# Machine-learning estimates for possibly hypothetical materials (not first-principles results)

Crystal	Space group	System	Theory	Remark	Result
KAgP₂O₆	#194	(10-12) face, from the bulk band edges	ML-hybrid DFT (HSE06)	-	ionization potential 7.5 eV
Sr₅Sn₂As₆	#55	As_Sn center	ML-hybrid DFT (HSE06)	further charges may be stable	transition level above valence band (+1/0) 0.4 eV